Surrogate-model predictions for possibly hypothetical materials (not first-principles results).

amorphous B75Co20Bi5 oxide by ML-r2SCAN with HSE06's shift (remark: a learned potential made the glass; this method failed a lab check) → predicted optical band gap Eg from the Tauc plot 4.75 eV
Na2KFeF6 [Fm-3m, #225] by ML-r2SCAN, quasi-harmonic to first order → r2SCAN-calculated average linear thermal expansivity at T = 300 K 31.3 ×10⁻⁶ K⁻¹
Zr5Pb3 on SiGe(001) by ML-r2SCAN with HSE06 band edges (remark: this method failed a lab check) → n-type Schottky barrier 0.50 eV
ThS2 [Pnma, #62] by ML-DFT (r2SCAN) → predicted VBM–CBM gap 1.31 eV
Sn [I4_1/amd, #141], isolated Ru impurity by ML-DFT (r2SCAN) → enthalpy of solution from the pure element 0.96 eV
La2VFe [Fm-3m] by ML-DFT (PBEsol) → E_f 0.26 eV/atom
ScHf2VC4 [C222_1, #20] by ML-DFT (r2SCAN) → predicted VBM–CBM gap 0.00 eV
Mg3Al4 [Ia-3d, #230] by ML-DFT (r2SCAN) → E_f 0.05 eV/atom
BaSrF5 [C2/c, #15] by ML-r2SCAN+U (remark: without LO-TO splitting) → highest phonon wavenumber at q = 0 (without LO–TO splitting) 376 cm-1
LiAgIr2S4 [P21/m] by ML-DFT (r2SCAN) (remark: without LO-TO splitting) → highest phonon wavenumber at q = 0 (without LO–TO splitting) 430 cm-1
monolayer MoSe2/In(001) by ML-r2SCAN+rVV10 → unrelaxed W_sep 0.41 J m⁻²
NaGaCr4S8 [P2_1, #4] by ML-r2SCANh (remark: without LO-TO splitting) → highest phonon wavenumber at q = 0 (without LO–TO splitting) 407 cm-1
Mg2Al2Se4S [P-3m1, #164], iron on the aluminum site (FeAl) by ML-r2SCAN+rVV10 with HSE06 band edges (remark: further charges may be stable) → charge-state transition level (+/0) referenced to the VBM 0.22 eV
monolayer HfS2/Ta2Se by ML-r2SCAN+rVV10 with HSE06 band edges (remark: this method failed a lab check) → n-type Schottky barrier 0.23 eV
IrPTe [Pbca], temperature: 300 by ML-DFT (r2SCAN) → lattice contribution to the thermal conductivity at 300 K (directional average, single isotope per element, r2SCAN + BTE) 26.7 W/m·K
SmAlSF4 [P4/mmm, #123] by ML-r2SCAN+rVV10 → average electron effective mass 0.65 mₑ
P21/m PbTi3O7(101) on Fm-3m Cu(100) by ML-r2SCAN+rVV10 (remark: this method failed a lab check) → ideal work of separation 1.15 J m⁻²
film of PbTe(100) [Fm-3m] on NaBr(100) [Fm-3m] by ML-r2SCAN+rVV10 with HSE06 band edges → valence-band edge of PbTe above that of NaBr 2.52 eV
Sc2Ni5Si4 [C2/m] by ML-DFT (r2SCAN) → ρ(300 K) 36.1 μΩ-cm
DyTa3CuAu16 [I4mm, #107], (100) surface plane by ML-r2SCAN+rVV10 → electron work function 4.81 eV
P63/mcm Hf5Ge3(10-10) on Fm-3m BaS(100), fit 2 by ML-r2SCAN+rVV10 with HSE06 band edges (remark: this method failed a lab check) → n-type Schottky barrier 0.05 eV
amorphous Ge44Si36Ni20 oxide by ML-r2SCAN+rVV10 (remark: a learned potential made the glass) → energy of formation from the elements -2.19 eV/atom
AsTeBr [Pnma, #62], (011) surface plane by ML-r2SCAN+rVV10 → ionization potential (IP) 5.79 eV
Mg2Sb2O7 [P-1, #2], (1-11) surface plane by ML-DFT (PBEsol) → E_surf 1.05 J m⁻²
SrEr2Se4 [Pnma, #62] by ML-r2SCAN and r2SCAN+rVV10 → total (electronic + ionic) dielectric constant 14.9
WLa6Au [P4/mmm, #123] by ML-DFT (r2SCAN) → incompressibility 37.9 GPa
Y9Al2Fe8Ge16 [C2/m, #12] by ML-r2SCAN, quasi-harmonic to first order → r2SCAN-calculated average linear thermal expansivity at T = 300 K 12.2 ×10⁻⁶ K⁻¹
GaAsSb (62.5% Sb)/AlGaAs (93.75% Al) heterojunction on a (001) AlAs substrate by ML-HSE06 + SOC (remark: this method failed a lab check) → valence-band edge of GaAs0.375Sb0.625 above that of Al0.9375Ga0.0625As 1.36 eV
amorphous Zr71Y29 oxynitride with 20% N by ML-r2SCAN with HSE06's shift (remark: a learned potential made the glass; this method failed a lab check) → predicted optical band gap Eg from the Tauc plot 3.65 eV
Sr2Cu3MgSn4 [P-4m2] by ML-DFT (r2SCAN) → plasma frequency ωp 4.78 eV
K6CaMgCl10 [Pbam, #55] by ML-r2SCAN+rVV10 → incompressibility 22.9 GPa
amorphous Al38P36Y26 oxide by ML-r2SCAN with HSE06's shift (remark: a learned potential made the glass; this method failed a lab check) → predicted optical band gap Eg from the Tauc plot 6.70 eV